Estimates from a network trained on simulations for materials that may not exist (not simulated directly):

ML-HSE06 run on KFeF4 (Pnna) finished: electronic permittivity = 2.2
ML-r²SCAN run on monoclinic Si9O4N7 (P21, no. 4), (10-1) surface finished: surface energy = 2.1 J/m2
ML-r2SCAN+rVV10 with HSE06 band edges run on tetragonal AlInP2(100) [zincblende (110)] deposited on cubic BaSnO3(100), lattice match 4 finished: valence offset (film less substrate) = 2.3 eV
ML-r²SCAN run on tetragonal SrCaSi2P4 (I-4, no. 82) finished: mean lattice thermal conductivity with one isotope of each element at 300 K by the Boltzmann equation in r2SCAN = 1.6 W/(m K)
ML-r2SCAN on a learned potential's paths run on tetragonal CaPd2Ni2 (I4/mmm, no. 139), migration of the Pd interstitial, path: the easiest finished: migration barrier = 0.4 eV
ML-r2SCAN+rVV10 with HSE06 band edges run on Rh(001)/Ta2O5(100) (B-type pentoxide structure) stack finished: electron barrier = 1.4 eV
ML-HSE06 on a learned potential's paths run on tetragonal Ba5As3F (I4/mcm, no. 140), migration of the Ba vacancy, ion charge: 2, path: the easiest finished: migration barrier = 0.6 eV
ML-r²SCAN run on cubic FeSb (P213, no. 198), neutral V_Fe, Fe-rich conditions finished: defect formation energy = 0.1 eV